Estimates for ideal, clean interfaces

[ML-predicted r2SCAN+rVV10] BaMoO₃ (110) on top of Ti (101̄1): work of separation = 3.36 J/m²
[ML-predicted r2SCAN+rVV10] As (0001) on top of RhSi (100): work of separation = 1.14 J/m²
[ML-predicted r2SCAN+rVV10] YMg (100) on top of Xe (100) (remark: this method failed a lab check: work of separation): work of separation = 0.19 J/m²
[ML-predicted r2SCAN+rVV10] Ni (111) on Ga-ended Ti₂GaC (0001) (remark: this method has passed no lab check, and failed one on pairs that react): work of separation = 4.27 J/m²
[ML-predicted r2SCAN+rVV10] Fm-3m Ni(111) on P-6m2 MoP(10-10): work of separation = 4.19 J/m²
[ML-predicted r2SCAN+rVV10] ZrAl₃ (001) on top of LaCu₂ (101̄1): work of separation = 2.59 J/m²
[ML-predicted r2SCAN+rVV10] P42/mnm TiO2(110) on P-4m2 HgCdTe2(100) [zincblende (110)]: work of separation = 0.55 J/m²
[ML-predicted r2SCAN+rVV10] Au (111) on top of SnO₂ (100) (remark: this method failed a lab check: work of separation): work of separation = 0.76 J/m²
[ML-predicted r2SCAN+rVV10] Pt (111) on Nb₂C (011̄1) (remark: this method has passed no lab check, and failed one on pairs that react): work of separation = 4.58 J/m²
[ML-predicted r2SCAN+rVV10] C2/m HgCdO2(11-1) on Cmcm DyCl3(001): work of separation = 0.33 J/m²
[ML-predicted r2SCAN+rVV10] Nb₅Ge₃ (110) on top of BaPbO₃ (001) (remark: this method failed a lab check: work of separation): work of separation = 4.62 J/m²
[ML-predicted r2SCAN+rVV10] SrPd₅ (101̄0) on top of Pt₂Ge₃ (201): work of separation = 3.31 J/m²
[ML-predicted r2SCAN+rVV10] CaZrO₃ (001) on top of InGaP₂ (100) [zincblende (110)]: work of separation = 1.24 J/m²
[ML-predicted r2SCAN+rVV10] P63/mmc Ta2AlC(0001) on P-3m1 SrMg2As2(0001) (remark: this method failed a lab check: work of separation): work of separation = 2.14 J/m²
[ML-predicted r2SCAN+rVV10] NiSi₂ (111) on top of Mo₂GaC (0001): work of separation = 4.23 J/m²
[ML-predicted r2SCAN+rVV10] YSe (100) on top of Ni₃N (101̄1): work of separation = 2.46 J/m²
[ML-predicted r2SCAN+rVV10] Ti₂AlC (0001) on top of Pd₇Se₄ (110): work of separation = 4.37 J/m²
[ML-predicted r2SCAN+rVV10] Pt (110) on top of NbIr₃ (110): work of separation = 6.75 J/m²
[ML-predicted r2SCAN+rVV10] Ho (0001) on top of TiW (110) [bcc (110)]: work of separation = 3.31 J/m²
[ML-predicted r2SCAN+rVV10] Sm₂O₂S (0001) on top of BaAl₂O₄ (0001): work of separation = 1.58 J/m²
[ML-predicted r2SCAN+rVV10] YPd₃ (111) on top of monoclinic MoO₂ (101̄): work of separation = 2.04 J/m²
[ML-predicted r2SCAN+rVV10] ZrMo₂ (110) on top of SrRuO₃ (010): work of separation = 4.94 J/m²
[ML-predicted r2SCAN+rVV10] V₂AlC (101̄0) on top of PtIn₂ (110): work of separation = 1.7 J/m²
[ML-predicted r2SCAN+rVV10] Fe₄N (111) on top of LaRh₂ (111): work of separation = 3 J/m²